A neutral O vacancy in BiInTeO6 (P-31c) (O-rich) was studied in ML-r2SCAN meta-GGA, where its ΔE_f equals 2.73 eV.
A v(Cu)[0] center in YCu2ScTe4 (I-4) (Cu-rich) was studied in ML-r²SCAN+rVV10, where its ΔE_f equals 0.25 eV.
Within ML-r2SCAN meta-GGA, a v(O)[0] center in AgBi2O6 (C2/m) (O-rich) is found to have a ΔE_f of 0.53 eV.
Within ML-r²SCAN+rVV10, a v(In)[0] center in ZnInAlSe4 (I-4) (In-rich) is found to have a ΔE_f of 4.43 eV.
Within ML-r2SCAN meta-GGA, a v(Te)[0] center in Ni2GaTe3 (Pnma) (Te-rich) is found to have a ΔE_f of 2.12 eV.
Within ML-r2SCAN meta-GGA, a v(Ac)[0] center in Ac2InN3 (Pnma) (Ac-rich) is found to have a ΔE_f of 6.77 eV.
A Va(Np)[0] center in NpV12 (I4/mmm) (Np-rich) was studied in ML-r2SCAN meta-GGA, where its ΔE_f equals 3.90 eV.
A v(Y)[0] center in Li2CeYSe4 (P2/m) (Y-rich) was studied in ML-r2SCAN meta-GGA, where its ΔE_f equals 5.43 eV.
A Va(Ti)[0] center in TiNb14V (P4/mmm) (Ti-rich) was studied in ML-r2SCAN meta-GGA, where its ΔE_f equals 2.71 eV.
A v(B)[0] center in LaBO2S (Cmc21) (B-rich) was studied in ML-r2SCAN meta-GGA, where its ΔE_f equals 7.03 eV.
A v(Au)[0] center in BaAu2Al2 (Pnma) (Au-rich) was studied in ML-r2SCAN meta-GGA, where its ΔE_f equals 1.87 eV.
Within ML-r²SCAN+U, a neutral O vacancy in CaZrV2O7 (C2) (O-rich) is found to have a ΔE_f of 4.76 eV.
A v(Pt)[0] center in TiPtN (F-43m) (Pt-rich) was studied in ML-r2SCAN meta-GGA, where its ΔE_f equals -0.37 eV.
A neutral Tb vacancy in Tb3CuGa3 (C2/m) (Tb-rich) was studied in ML-r2SCAN meta-GGA, where its ΔE_f equals 3.17 eV.
A v(N)[0] center in LiY(CN2)2 (Pbcn) (N-rich) was studied in ML-r2SCAN meta-GGA, where its ΔE_f equals 3.44 eV.
A v(Rh)[0] center in RhSc13 (C2/m) (Rh-rich) was studied in ML-r2SCAN meta-GGA, where its ΔE_f equals 3.39 eV.
A v(Ga)[0] center in NbGa (P4/mmm) (Ga-rich) was studied in ML-r2SCAN meta-GGA, where its ΔE_f equals 1.96 eV.
A v(Mg)[0] center in MgS (R3m) (Mg-rich) was studied in ML-r2SCAN meta-GGA, where its ΔE_f equals 6.62 eV.
A neutral Ru vacancy in LaRu2Si2 (I4/mmm) (Ru-rich) was studied in ML-r2SCAN meta-GGA, where its ΔE_f equals 2.67 eV.
Within ML-r2SCAN meta-GGA, a v(O)[0] center in Na4Y3ScO8 (R-3m) (O-rich) is found to have a ΔE_f of 7.12 eV.
Within ML-r2SCAN meta-GGA, a v(O)[0] center in LiAcOS (P4/nmm) (O-rich) is found to have a ΔE_f of 7.01 eV.
Within ML-r2SCAN meta-GGA, a v(As)[0] center in GaAsO3 (Pcca) (As-rich) is found to have a ΔE_f of 4.48 eV.
A v(Te)[0] center in NaLiZnTe2 (I-4m2) (Te-rich) was studied in ML-r²SCAN+rVV10, where its ΔE_f equals 2.99 eV.
A neutral Mn vacancy in Mn2Cr3CoC2 (Fmm2) (Mn-rich) was studied in ML-DFT (PBEsol), where its ΔE_f equals 2.22 eV.
A neutral O vacancy in BaCuBr2O7 (P-1) (O-rich) was studied in ML-r2SCAN meta-GGA, where its ΔE_f equals 0.86 eV.
Within ML-r2SCAN meta-GGA, a v(P)[0] center in NPd2P4 (Fddd) (P-rich) is found to have a ΔE_f of 1.11 eV.
Within ML-r2SCAN meta-GGA, a neutral O vacancy in NdInO3 (Pnma) (O-rich) is found to have a ΔE_f of 4.91 eV.
Within ML-r²SCAN+rVV10, a v(Ge)[0] center in Sc4GeSbTe2 (P2/m) (Ge-rich) is found to have a ΔE_f of 3.22 eV.
Within ML-r2SCAN meta-GGA, a v(Zn)[0] center in Sc21Zn7InCu3 (I4mm) (Zn-rich) is found to have a ΔE_f of 1.72 eV.
A v(Pb)[0] center in PbS (Fm-3m) (Pb-rich) was studied in ML-r²SCAN+rVV10, where its ΔE_f equals 1.99 eV.
A v(Au)[0] center in Sc2PdAu (P4/mmm) (Au-rich) was studied in ML-r2SCAN meta-GGA, where its ΔE_f equals 2.04 eV.
A Va(Ta)[0] center in TaVGe (P4/nmm) (Ta-rich) was studied in ML-r2SCAN meta-GGA, where its ΔE_f equals 2.56 eV.